Estimates for ideal, clean interfaces

YScO<sub>3</sub>(100) deposited on MgSc<sub>2</sub>S<sub>4</sub>(110) | ML-predicted r²SCAN+rVV10 | ideal work of separation: 1.2 J m-2
Al(111)/RuO<sub>2</sub>(101) interface | ML-predicted r²SCAN+rVV10 (remark: this method has passed no lab check, and failed one on pairs that react) | ideal work of separation: 3.8 J m-2
Ba<sub>2</sub>Nb<sub>5</sub>O<sub>9</sub>(001) deposited on ThN(100) | ML-predicted r²SCAN+rVV10 | ideal work of separation: 1.9 J m-2
Pb(001)/CaCO<sub>3</sub>(10−14) interface | ML-predicted r²SCAN+rVV10 (remark: this method failed a lab check: a work of adhesion's change between two substrates) | ideal work of separation: 0.3 J m-2
Nb<sub>2</sub>Se<sub>3</sub>(10-1) deposited on BaNiF<sub>6</sub>(10-10) | ML-predicted r²SCAN+rVV10 (remark: this method failed a lab check: work of separation) | ideal work of separation: 0.7 J m-2
Ta<sub>5</sub>N<sub>6</sub>(0001) deposited on Cu<sub>3</sub>Ge(100) | ML-predicted r²SCAN+rVV10 | ideal work of separation: 2.5 J m-2
TiSi<sub>2</sub>(001) [Fddd] deposited on InP(111)B | ML-predicted r²SCAN+rVV10 (remark: this method failed a lab check: work of separation) | ideal work of separation: 2 J m-2
I-42d CuInS2(110) on Imma Ca3GeO(121) | ML-predicted r²SCAN+rVV10 | ideal work of separation: 1.5 J m-2
HoS(100) deposited on ZrTe<sub>3</sub>(10-1) | ML-predicted r²SCAN+rVV10 | ideal work of separation: 1.1 J m-2
TaP(001) deposited on Ta<sub>4</sub>N<sub>5</sub>(100) | ML-predicted r²SCAN+rVV10 | ideal work of separation: 3.6 J m-2
Pm-3m LaMg(111) on P-3m1 Ta2C(01-11) | ML-predicted r²SCAN+rVV10 | ideal work of separation: 2.4 J m-2
InSb(110) deposited on SrSe(100) | ML-predicted r²SCAN+rVV10 | ideal work of separation: 0.4 J m-2
In(001) deposited on RuSe<sub>2</sub>(100) | ML-predicted r²SCAN+rVV10 (remark: this method failed a lab check: work of separation) | ideal work of separation: 1.3 J m-2
TaAs<sub>2</sub>(20-1) deposited on Ti<sub>5</sub>Si<sub>4</sub>(001) | ML-predicted r²SCAN+rVV10 | ideal work of separation: 2.7 J m-2
Ti<sub>3</sub>AlN(110) deposited on OsSi(110) | ML-predicted r²SCAN+rVV10 (remark: this method failed a lab check: work of separation) | ideal work of separation: 5.1 J m-2
Co<sub>2</sub>MnGa(100) deposited on VNi<sub>3</sub>(001) | ML-predicted r²SCAN+rVV10 | ideal work of separation: 5.3 J m-2
P-6m2 WN(0001) on F-43m AlSb(110) | ML-predicted r²SCAN+rVV10 (remark: this method failed a lab check: work of separation) | ideal work of separation: 2.8 J m-2
Ru(10-10) deposited on KN<sub>3</sub>(112) | ML-predicted r²SCAN+rVV10 (remark: this method failed a lab check: work of separation) | ideal work of separation: 1 J m-2
MoB<sub>2</sub>(10-11) deposited on LaS(100) | ML-predicted r²SCAN+rVV10 | ideal work of separation: 2.4 J m-2
Sr<sub>4</sub>As<sub>2</sub>O(001) deposited on SrMoO<sub>4</sub>(101) | ML-predicted r²SCAN+rVV10 | ideal work of separation: 0.9 J m-2
NbB(001) deposited on In(001) | ML-predicted r²SCAN+rVV10 | ideal work of separation: 2.4 J m-2
Ti<sub>3</sub>Ge(101) deposited on TaN(10-10) [P-62m] | ML-predicted r²SCAN+rVV10 | ideal work of separation: 5 J m-2
CaAg(111) deposited on LiH(100) | ML-predicted r²SCAN+rVV10 (remark: this method failed a lab check: work of separation) | ideal work of separation: 0.4 J m-2
Pnnm PtO2(010) on Cmc21 ZrGeTe4(010) | ML-predicted r²SCAN+rVV10 | ideal work of separation: 0.9 J m-2